Estimates, from a fitted model

Columns: ML-estimated T_m [K]; ML-estimated Debye temperature [K]; ML-estimated Young's modulus E [GPa]; ML-estimated thermal conductivity κ [W m⁻¹ K⁻¹]
Pb2S5W | 1124 160 33.1 0.9
rubidium yttrium bromide (Rb3Y2Br9) | 982 140 19.2 0.63
CeSc3 | 1398 250 61 9
lutetium cobalt silicide (Lu26Co8Si9) | 1484 240 116 1.6
Ti1.007S1.8O0.2 | 1402 340 75 2.7
PIr | 1740 340 245 18
Te2SbS2I3 | 551 130 19.6 0.65
Ti-Ag compound Ti2Ag | 1391 320 118 29
Ta-Pt compound TaPt | 2592 300 321 38
KBa4B3N6 | 1399 270 61 1.8
dysprosium erbium chloride (Dy0.01Er0.99Cl3) | 1074 180 27.0 1.7
potassium barium hydride (K2Ba3H8) | 1052 260 36.9 2.7
scandium gallium calcium selenide (ScGaCa2Se5) | 1408 250 61 1.2
Li-Pb compound LiPb2 | 670 120 25.2 37
Ba-Be compound BaBe13 | 1789 830 200 36
NaAgS (P4/nmm) | 1114 260 50 1.0